Values estimated by a neural network for possibly hypothetical materials:

Calculations on amorphous Co61B39 with ML-r2SCAN meta-GGA (remark: a learned potential made the glass) yield a formation energy of -0.04 eV/atom.

Calculations on amorphous Al71Sr20W9 oxide with ML-r²SCAN+rVV10 (remark: a learned potential made the glass) yield a formation energy of -3.14 eV/atom.

With ML-r²SCAN+rVV10, we obtain for glassy ZrBON (25.9 at.% Zr, 11.1 at.% B, 52.3 at.% O and 10.7 at.% N) (remark: a learned potential made the glass) a formation energy of -3.00 eV/atom.

Calculations on amorphous Hf30La25W23Al22 oxide with ML-r²SCAN+rVV10 (remark: a learned potential made the glass) yield a formation energy of -3.23 eV/atom.

With ML-r²SCAN+rVV10, we obtain for amorphous As46Sn10S44 (remark: a learned potential made the glass) a formation energy of -0.07 eV/atom.

With ML-r²SCAN+rVV10, we obtain for glassy tin indium niobium yttrium oxide (Sn₀.₇₃In₀.₁₃Nb₀.₁Y₀.₀₄O₁.₉₆₅) (remark: a learned potential made the glass) a formation energy of -1.95 eV/atom.

Calculations on amorphous Zr92Lu8 oxide with ML-r²SCAN+rVV10 (remark: a learned potential made the glass) yield a formation energy of -3.69 eV/atom.

Calculations on glassy aluminum silicon boron oxide (Al₀.₇₃Si₀.₂₂B₀.₀₅O₁.₆₁) with ML-r²SCAN+rVV10 (remark: a learned potential made the glass) yield a formation energy of -3.11 eV/atom.

With ML-r2SCAN meta-GGA, we obtain for a-Fe-Co-B (30 at.% Co and 16 at.% B, balance Fe) (remark: a learned potential made the glass) a formation energy of 0.03 eV/atom.

With ML-r²SCAN+rVV10, we obtain for amorphous Al45W32B12P11 oxide (remark: a learned potential made the glass) a formation energy of -2.63 eV/atom.

With ML-r²SCAN+rVV10, we obtain for glassy Se-Si (29 at.% Si, balance Se) (remark: a learned potential made the glass) a formation energy of -0.34 eV/atom.

With ML-r²SCAN+rVV10, we obtain for amorphous Ga91Sn9 oxide (remark: a learned potential made the glass) a formation energy of -1.97 eV/atom.

With ML-r²SCAN+rVV10, we obtain for glassy AlBSiON (21.6 at.% Al, 14.5 at.% B, 7.9 at.% Si, 28 at.% O and 28 at.% N) (remark: a learned potential made the glass) a formation energy of -1.99 eV/atom.

With ML-r²SCAN+rVV10, we obtain for glassy scandium bismuth hafnium oxide (Sc₀.₃₉Bi₀.₃₁Hf₀.₃O₁.₆₅) (remark: a learned potential made the glass) a formation energy of -3.02 eV/atom.

Calculations on amorphous Ga26Sb10Se64 with ML-r²SCAN+rVV10 (remark: a learned potential made the glass) yield a formation energy of -0.44 eV/atom.

Calculations on glassy Ge-Te-Sb-Se (23 at.% Te, 19 at.% Sb and 8 at.% Se, balance Ge) with ML-r²SCAN+rVV10 (remark: a learned potential made the glass) yield a formation energy of 0.08 eV/atom.